Every entry in this file is a machine-learned estimate of what the listed functional would return, not a calculated or measured result. Some random noise has been added.

Next is a cluster of two Zn and one Se substituted next to a vacancy in Si (Fd-3m) (remark: all defects neutral), where ML-predicted HSE06 puts the total binding energy at 5.9 eV.
ML-predicted HSE06 interstitial-to-cluster binding energy for the Cr_i defect trapped by the MgV cluster in germanium (remark: all defects neutral): about 2.2 eV.
The pair binding energy (neutral charge states, negative if unbound) for Zr substituting for Ge with Hf on the Si sublattice as its nearest neighbour in SiGe, ordered as zinc blende (the real alloy is random), according to ML-predicted HSE06, is 2.2 eV.
System: the 1NN complex of interstitial Ag with Na at an interstitial site in Ge (Fd-3m); functional: ML-predicted HSE06; binding energy (drop in energy from two distant neutral defects to one neutral pair): 0.90 eV.
If you need the defect-pair binding energy for the nearest-neighbour pair of La occupying one Si site and Ru on the Ge sublattice in SiGe, ordered as zinc blende (the real alloy is random) (remark: all defects neutral), ML-predicted HSE06 gives 1.7 eV.
Checked the ML-predicted HSE06 neutral complex binding energy for the Re_Si substitutional defect directly beside one In atom in place of a host Ge atom in SiGe and got 0.6 eV.
If you need the capture energy (drop in energy on adding one neutral interstitial to the neutral cluster) for Pd at an interstitial site added to a complex of one vacancy and one N on adjoining lattice sites in Ge (Fd-3m), ML-predicted HSE06 gives 3.4 eV.
ML-predicted HSE06 predicts the trap binding energy (last interstitial only, all species neutral, positive if trapped) for Ge containing an extra Li atom between lattice sites attached to the vacancy-centred S3V cluster to be 1.9 eV.
What does ML-predicted HSE06 give for the binding energy of the added interstitial of an extra vanadium atom between lattice sites held at a vacancy with two Se on neighbouring lattice sites in silicon (remark: all defects neutral)? about 2.02 eV.
